Estimates, from a fitted model

# ML-estimated thermal conductivity [W/(cm K)]; ML-estimated formation enthalpy [eV/atom]; ML-estimated shear modulus μ [gigapascals]; ML-estimated Knoop hardness [GPa]; ML-estimated mean atomic volume [Å³]
IH₄H₂SbO₄ [I4̄2d], 0.0100 -0.94 8.2 0.88 13.24
BaGeIn2Se6, 0.0054 -0.95 16.6 3.13 28.4
MgSi₀.₇₅Ge₀.₂₅N₂Yb₀.₀₂O₀.₀₃, 0.119 -1.27 101 15.7 11.04
Rb₂Mn₃O₄ [Ibam], 0.0231 -1.89 26.1 3.27 15.93
Zr₀.₈₇Bi₀.₉Te₀.₂₅Rh₀.₉₈, 0.0375 -0.78 51 5.1 21.3
Ba₀.₈₇Sr₀.₁₃HfO₃, 0.0477 -3.73 105 9.9 14.53
LiTi₀.₈₈Fe₁.₁₂S₄, 0.0166 -1.13 24.2 2.38 18.55
K₅AuBr₂O₂, 0.0086 -1.54 11.9 0.97 26.2
Gd₀.₉₅Yb₀.₀₅BO₃, 0.054 -3.38 66 9.1 11.35
KEuBi [Pnma], 0.0134 -0.87 13.5 0.99 38.8
CuSb₀.₇₅Y₀.₂₅S₂, 0.0086 -0.61 26.9 2.49 20.6
GeC, 5.4 0.12 164 24.4 11.92
TiFeP, 0.097 -1.03 114 10.8 12.44
KBiTe, 0.0493 -0.63 11.1 0.78 37.6
Cu0.1Ag0.9, 3.37 0.02 33.5 1.61 16.54
Ba₁.₈Ti₀.₂Ge, 0.0059 -0.59 14.1 1.82 36.6